# A fitted model's guesses for materials that may not exist (not simulated directly)

| Crystal | Functional | Remark | Young's modulus [GPa] |
|---|---|---|---|
| amorphous Si38La34Ir20Hf8 oxide | ML-r2SCAN+rVV10 | a learned potential made the glass | 77 |
| amorphous Ge20As30Te50 | ML-r2SCAN+rVV10 | a learned potential made the glass | 21.7 |
| amorphous Zr0.96Al0.04O0.969N0.674 | ML-r2SCAN+rVV10 | a learned potential made the glass | 151 |
| amorphous Si81Mg19 oxynitride with 80% N | ML-r2SCAN+rVV10 | a learned potential made the glass | 206 |